| Crystal | Theory | Electron barrier [eV] |
|---|---|---|
| Y<sub>2</sub>Si<sub>2</sub>O<sub>7</sub>(111) (thortveitite type) with a Mo(110) overlayer | ML-r2SCAN+rVV10 with HSE06 band edges | 2.01 |
| Sn-terminated SrSnO<sub>3</sub>(010) (orthorhombic perovskite type) with a TiAl(101) overlayer | ML-r2SCAN+rVV10 with HSE06 band edges | 0.09 |
| LaOCl(001) (matlockite type) with a Fe(110) overlayer | ML-r2SCAN+rVV10 with HSE06 band edges | 1.55 |
| Sn-terminated CaSnO<sub>3</sub>(010) (orthorhombic perovskite type) with a Tl(0001) overlayer | ML-r2SCAN+rVV10 with HSE06 band edges | 1.14 |
| YVO<sub>4</sub>(100) (zircon type) with a CoAl(110) overlayer | ML-r2SCAN+rVV10 with HSE06 band edges | 0.39 |
| KMgF<sub>3</sub>(110) (cubic perovskite type) with an Ir(111) overlayer | ML-r2SCAN+rVV10 with HSE06 band edges | 4.09 |
| Sb(0001) on TiO2-ended SrTiO3(001) (cubic perovskite structure) | ML-r2SCAN+rVV10 with HSE06 band edges | 1.06 |
| W(110) on GeO2(100) (rutile structure) | ML-r2SCAN+rVV10 with HSE06 band edges | 0.27 |
| PbO(001) (litharge type) with a Rh(111) overlayer | ML-r2SCAN+rVV10 with HSE06 band edges | 0.80 |
| InTaO<sub>4</sub>(−111) (wolframite type) with a NiAl(110) overlayer | ML-r2SCAN+rVV10 with HSE06 band edges | 1.76 |
| ThO<sub>2</sub>(110) (fluorite type) with a CuZn(110) overlayer | ML-r2SCAN+rVV10 with HSE06 band edges | 3.17 |
| TiAl(101) on KMgF3(110) (cubic perovskite structure) | ML-r2SCAN+rVV10 with HSE06 band edges | 2.70 |